Estimated by a model fitted to DFT

Within estimated r2SCAN+rVV10, P63/mmc Tm(0001) on P4/mmm CoPt(100) is found to have a work of separation of 4.9 J/m².